Estimated by a model fitted to DFT

With ML-predicted r²SCAN+rVV10, we obtain for LiGa(111) [Fd-3m] on LaCu₂(10-10) [P6/mmm] a work of separation of 1.84 J/m². With ML-predicted r²SCAN+rVV10, we obtain for Fm-3m AcH2(110) on P-4m2 InGaAs2(100) [zincblende (110)] (remark: this method failed a lab check: work of separation) a work of separation of 1.57 J/m². With ML-predicted r²SCAN+rVV10, we obtain for Pm-3m Ti3AlC(111) on Pmmn TaNi3(100) a work of separation of 4.59 J/m². Calculations on Nb₄AlC₃(0001) [P6₃/mmc] on LaB₆(111) [Pm-3m] with ML-predicted r²SCAN+rVV10 yield a work of separation of 2.99 J/m². Calculations on NaH(100) [Fm-3m] on K₃OI(100) [Pm-3m] with ML-predicted r²SCAN+rVV10 yield a work of separation of 0.39 J/m². Calculations on PtTe₂(0001) [P-3m1] on CsPbF₃(100) [Pm-3m] with ML-predicted r²SCAN+rVV10 (remark: this method failed a lab check: work of separation) yield a work of separation of 0.32 J/m². With ML-predicted r²SCAN+rVV10, we obtain for LaRh(010) [Cmcm] on Pt₃Ge(112) [I4/mcm] a work of separation of 2.92 J/m². Calculations on Im-3m W(111) on R-3m Pt2Te3(0001) with ML-predicted r²SCAN+rVV10 yield a work of separation of 2.04 J/m². With ML-predicted r²SCAN+rVV10, we obtain for Mo₅Si₃(100) [I4/mcm] on BeS(100) [F-43m] (remark: this method failed a lab check: work of separation) a work of separation of 2.09 J/m². With ML-predicted r²SCAN+rVV10, we obtain for Fm-3m LaSb(100) on P-3m1 HfS2(0001) (remark: this method failed a lab check: work of separation) a work of separation of 0.52 J/m². Calculations on LuMg(111) [Pm-3m] on Cs₂P₃(001) [Fmmm] with ML-predicted r²SCAN+rVV10 (remark: this method failed a lab check: work of separation) yield a work of separation of 0.26 J/m². Calculations on C2/c Ta6S(100) on R-3c IrF3(01-12) with ML-predicted r²SCAN+rVV10 (remark: this method failed a lab check: work of separation) yield a work of separation of 3.3 J/m².